formula; space group; case; functional; remark; result
tetragonal SrThN₂; P4/nmm; -; ML-r2SCAN; -; effective mass of electrons 0.45 m_e
orthorhombic MgAlBO₄; Pnma; N substitutional on O; an ML model of the study of a defect (r2SCAN, against HSE06's band edges); further charges may be stable; defect formation energy E_f (E_F at midgap, most favorable chemical potentials) 1.89 eV
tetragonal Cr₂Ir₃Zn(112) surface; P4/mmm; -; ML-r2SCAN; -; electron work function 4.68 eV
amorphous Si56Ti35Al9 oxide; -; -; ML-r2SCAN; a learned potential made the glass; E_form -2.96 eV atom⁻¹
cubic MgSe(100) covered by tetragonal AgGaS₂(101), lattice match 2; -; -; ML-r2SCAN+rVV10 with HSE06 band edges; -; hole barrier from AgGaS₂ into MgSe -0.04 eV
orthorhombic Zr₂AlIn₃(130) surface; Cmmm; -; ML-r2SCAN; -; surface energy σ 1.27 J m⁻²
amorphous SiO₂/HfO₂ stack with an oxide layer whose cations are 75% tantalum and 25% tellurium; -; -; ML-r2SCAN; "a learned potential made the glass; this method failed a lab check; the HfO2 is largely crystalline"; shift in threshold voltage -0.527 V
bismuth in rhodium at 550 K; -; -; ML-r2SCAN; -; intergranular segregation free energy -0.94 eV
Rb2(H2O2)(SbF6)2; P-1; -; ML-r2SCAN+rVV10; -; ΔE_f -2.32 eV atom⁻¹
orthorhombic Y₆Ga₈Si₅; Pma2; -; ML-r2SCAN; -; incompressibility 83 GPa
Ba2MgSb2; Ibam; (211) surface, from the bulk band edges; ML-r2SCAN+rVV10; -; ionization potential (IP) 3.26 eV
thiospinel CuV₂S₄(110) surface; -; -; ML-r2SCAN+rVV10; -; electron work function 5.52 eV
Sr8Ca7PdO16; Cmcm; -; ML-r2SCAN; -; effective mass of electrons 13.7 m_e
I-43m Li3NbO4(100) on P63/mmc BN(0001); -; -; ML-r2SCAN+rVV10; this method failed a lab check; work of separation 0.37 J m⁻²
junction between Al₀.₂₅Ga₀.₇₅As₀.₈₇₅P₀.₁₂₅ and GaAs, (001) orientation, at the in-plane lattice constant of GaAs; -; -; ML-HSE06 with spin–orbit coupling; this method failed a lab check; electron barrier from Al₀.₂₅Ga₀.₇₅As₀.₈₇₅P₀.₁₂₅ into GaAs -0.24 eV
hexagonal Cr₂AlC(0001) contact on α-BiNbO₄(010); -; -; ML-r2SCAN+rVV10 with HSE06 band edges; this method failed a lab check; barrier height Φ_Bn 1.38 eV
cubic ScPdSb(100) covered by monoclinic CaGa₄O₇(110); -; -; ML-r2SCAN+rVV10 with HSE06 band edges; -; hole barrier from CaGa₄O₇ into ScPdSb -4.04 eV
a-ZrO₂/crystalline TiWC₂ interface; -; -; ML-r2SCAN; a learned potential made the glass; unrelaxed work of adhesion 1.63 J m⁻²
rhombohedral PbZnO₃; R3̄; Pb self-interstitial, growth conditions giving the lowest defect formation energy; ML-r2SCAN with HSE06 band edges; further charges may be stable; formation energy (E_F = E_g/2) -0.11 eV
rhombohedral Bi₂Ge₃Te₆; R3m; -; ML-HSE06; -; high-frequency dielectric constant 29.2
HgS; P3121; (0001) surface; ML-r2SCAN+rVV10; -; surface energy σ 0.35 J m⁻²
monoclinic Cs₆Ni₅F₁₆; C2; -; ML-HSE06; -; estimated E_gap 5.92 eV
melt-quenched amorphous In₀.₇₆W₀.₁₃Zn₀.₁₁O₁.₆₄; -; -; ML-r2SCAN+rVV10; a learned potential made the glass; mass density (ρ) 6.89 g/cc
orthorhombic BiF₃(010) on cubic BaZrO₃(100); -; -; ML-r2SCAN+rVV10; this method failed a lab check; work of separation 1.35 J m⁻²
tetragonal AgCu₃; P4₂/mnm; Cu–Ag exchange defect, charge: 0; ML-r2SCAN; -; site-exchange energy for two neighboring atoms 0.09 eV
junction between Al₀.₅₆₂₅In₀.₄₃₇₅As and Ga₀.₈₁₂₅In₀.₁₈₇₅Sb, (001) orientation, at the in-plane lattice constant of InP; -; -; ML-HSE06 with spin–orbit coupling; this method failed a lab check; hole barrier from In₀.₄₃₇₅Al₀.₅₆₂₅As into In₀.₁₈₇₅Ga₀.₈₁₂₅Sb -1.23 eV
orthorhombic MgTa₂O₆(010) surface; Imm2; -; an ML model of the study of adsorption in HSE06 (starting from r2SCAN's structures); -; energy of adsorption of CO from the Heyd–Scuseria–Ernzerhof (HSE06) functional -0.50 eV
In0.5625Ga0.4375P/Al0.9375Ga0.0625As on GaAs(001); -; -; ML-HSE06 with spin–orbit coupling; this method failed a lab check; electron barrier from In₀.₅₆₂₅Ga₀.₄₃₇₅P into Al₀.₉₃₇₅Ga₀.₀₆₂₅As 0.05 eV
cubic CdTe(110) covered by rock-salt LiF(100); -; -; ML-r2SCAN+rVV10 with HSE06 band edges; -; hole barrier from LiF into CdTe -4.24 eV
Y2IrIn; P4/mmm; -; ML-r2SCAN; -; shear modulus 33.4 GPa
Se in Ti at 450 K; -; -; ML-r2SCAN; -; intergranular segregation free energy -0.60 eV
monoclinic PrGd₇Mo₁₂O₄₈; Cm; H at an interstitial site, growth conditions giving the lowest defect formation energy; ML-r2SCAN with HSE06 band edges; further charges may be stable; formation energy (E_F = E_g/2) 0.15 eV